{"formula": "a-Ge0.9Si0.1O2/WSe2 monolayer heterojunction", "xc": "ML-r2SCAN with hybrid band edges", "remark": "a learned potential made the glass; this method failed a lab check", "electron barrier [eV]": 0.1}
{"formula": "amorphous Ga2Sr2O5 on monolayer MoS2", "xc": "ML-r2SCAN with hybrid band edges", "remark": "a learned potential made the glass; this method failed a lab check", "electron barrier [eV]": 2.6}
{"formula": "a-Y2O3/Ga2AsSb heterojunction", "xc": "ML-r2SCAN with hybrid band edges, after melting in r2SCAN", "remark": "this method failed a lab check", "electron barrier [eV]": 2.2}
{"formula": "a-Hf0.8Sc0.2O1.9/MoTe2 monolayer heterojunction", "xc": "ML-r2SCAN with hybrid band edges", "remark": "a learned potential made the glass; this method failed a lab check", "electron barrier [eV]": 1.9}
{"formula": "a-ScO0.91N0.39/Si heterojunction", "xc": "ML-r2SCAN with hybrid band edges", "remark": "a learned potential made the glass; this method failed a lab check", "electron barrier [eV]": 1.1}
{"formula": "amorphous Y0.8Pr0.2O1.5 on GaN", "xc": "ML-r2SCAN with hybrid band edges", "remark": "a learned potential made the glass; this method failed a lab check; 4f levels left out", "electron barrier [eV]": 1.4}
{"formula": "amorphous Lu0.9Nd0.1O0.91N0.39 on GaN", "xc": "ML-r2SCAN with hybrid band edges", "remark": "a learned potential made the glass; this method failed a lab check; 4f levels left out", "electron barrier [eV]": 0.8}
{"formula": "a-Sn0.8Ta0.2O2.1/InSb heterojunction", "xc": "ML-r2SCAN with hybrid band edges", "remark": "a learned potential made the glass; this method failed a lab check", "electron barrier [eV]": 0.6}
{"formula": "a-Ti0.9Ta0.1O1.76N0.2/GaN heterojunction", "xc": "ML-r2SCAN with hybrid band edges", "remark": "a learned potential made the glass; this method failed a lab check", "electron barrier [eV]": 0.5}
{"formula": "a-Ge0.6Zr0.4O2/4H-SiC heterojunction", "xc": "ML-r2SCAN with hybrid band edges", "remark": "a learned potential made the glass; this method failed a lab check", "electron barrier [eV]": 0.5}
{"formula": "a-Ca0.6Hf0.4O1.4/Si3Ge heterojunction", "xc": "ML-r2SCAN with hybrid band edges", "remark": "a learned potential made the glass; this method failed a lab check", "electron barrier [eV]": 1.8}
{"formula": "a-Ti0.6P0.4Se1.54N0.17/4H-SiC heterojunction", "xc": "ML-r2SCAN with hybrid band edges", "remark": "a learned potential made the glass; this method failed a lab check", "electron barrier [eV]": 0.4}
{"formula": "a-Al0.9Tb0.1O0.91N0.39/GaN heterojunction", "xc": "ML-r2SCAN with hybrid band edges", "remark": "a learned potential made the glass; this method failed a lab check; 4f levels left out", "electron barrier [eV]": 1.9}
{"formula": "a-ErScO3/4H-SiC heterojunction", "xc": "ML-r2SCAN with hybrid band edges", "remark": "a learned potential made the glass; this method failed a lab check; 4f levels left out", "electron barrier [eV]": 0.3}
{"formula": "a-Lu2O3/MoTe2 monolayer heterojunction", "xc": "ML-r2SCAN with hybrid band edges", "remark": "a learned potential made the glass; this method failed a lab check", "electron barrier [eV]": 2.6}
{"formula": "amorphous Sc0.8Y0.2O1.5 on monolayer WS2", "xc": "ML-r2SCAN with hybrid band edges", "remark": "a learned potential made the glass; this method failed a lab check", "electron barrier [eV]": 2.7}